{"compound": "SrSe2F10", "space_group": "C2, no. 5", "method": "ML-r2SCAN+SOC", "spin-orbit-induced spin splitting in the valence band [meV]": 0.58}
{"compound": "C14H18Hf4O2", "space_group": "P-1", "method": "ML-r2SCAN+rVV10 shifted to the HSE06 gap", "n∞": 1.98}
{"compound": "Lu4N2S3", "space_group": "C2/m, no. 12", "method": "ML-r²SCAN", "B/G": 1.68}
{"compound": "Ce2Fe12Rh5", "space_group": "R-3m, no. 166", "method": "ML-r²SCAN", "maximum on-site magnetic moment [μB]": 3.05}
{"compound": "CaYLu3O7", "space_group": "Cmm2, no. 35", "method": "ML-r²SCAN", "highest infrared intensity among the vibrational modes [km/mol]": 1772}
{"compound": "ZnIn2Bi", "space_group": "P4/mmm", "method": "ML-r2SCAN+rVV10", "absorption cross section per unit volume of a small sphere in water from 400 to 700 nm [μm²/μm³]": 5.34}
{"compound": "Zr4InN3", "space_group": "P63/mmc, no. 194", "method": "ML-r²SCAN", "ρλ [×10⁻¹⁶ Ω m²]": 30.4}
{"compound": "Sr3SiGe2Ir6O3", "space_group": "P4/nmm, no. 129", "method": "ML-r²SCAN", "solar absorptance αs (opaque) [%]": 52.6}
{"compound": "CuFeSnO4", "space_group": "Imma, no. 74", "method": "ML-r2SCAN+U", "volume per atom [Å³ per atom]": 11.7}
{"compound": "Be4CdPo4Te", "space_group": "I-4, no. 82", "system": "Cd(Be), at the allowed chemical potentials that minimize its formation energy", "method": "ML-r2SCAN with HSE06 band edges", "remark": "further charges may be stable", "defect formation energy at the valence band maximum (q = 0) [eV]": 0.13}
{"compound": "Sr3CaPoO6", "space_group": "R-3c, no. 167", "method": "ML-r2SCAN shifted to the HSE06 gap", "birefringence Δn at 589 nm": 0.049}
{"compound": "Hf2Zr2GaP", "space_group": "R3m, no. 160", "method": "ML-r²SCAN", "volume per atom [Å³ per atom]": 19.5}
{"compound": "Sr5YNi6", "space_group": "Cmmm, no. 65", "method": "ML-r²SCAN", "reflectance at a wavelength of 633 nm [%]": 53.8}
{"compound": "NiNb2O6", "space_group": "P321", "method": "ML-HSE", "below-gap reflectance": 0.161}
{"compound": "Ni4GeAsPd2", "space_group": "Cmcm, no. 63", "method": "ML-r²SCAN", "L* value": 79.2}
{"compound": "germanium carbide", "space_group": "P63mc, no. 186", "method": "ML-r²SCAN", "maximum g33 over all directions [mV m/N]": 3}
{"compound": "CdZn3S4", "space_group": "I-42m, no. 121", "system": "F(S), at the allowed chemical potentials that minimize its formation energy", "method": "ML-r2SCAN+rVV10 with HSE06 band edges", "remark": "further charges may be stable", "defect formation energy at the valence band maximum (q = -1) [eV]": 3.98}
{"compound": "SrCoPdAs2", "space_group": "R3m, no. 160", "method": "ML-r²SCAN", "lowest Drude plasma frequency [eV]": 1.99}
{"compound": "La10CuGe2RuN7", "space_group": "P4/mmm, no. 123", "method": "ML-r²SCAN", "imaginary part of the dielectric constant due to interband transitions at 1.25 eV": 13.0}
{"compound": "LiSr4B3P6", "space_group": "Im-3m", "method": "ML-r²SCAN", "vm [km/s]": 3.45}
{"compound": "SrCo2Al3", "space_group": "Cmcm, no. 63", "method": "ML-r²SCAN", "logarithmic volume derivative of the magnetic moment": 1.72}
{"compound": "Ti6Zn5Ni2MoIr", "space_group": "Immm, no. 71", "method": "ML-r²SCAN", "imaginary part of the dielectric constant due to interband transitions at 5 eV": 9.0}
{"compound": "Ge9H9NO2S", "space_group": "P-1, no. 2", "method": "ML-r2SCAN+SOC", "conduction band spin splitting parameter αc [eV Å]": 0.0000}
{"compound": "AgAl3", "space_group": "I4/mmm, no. 139", "method": "ML-r²SCAN", "best-axis ρλ [×10⁻¹⁶ Ω m²]": 6.9}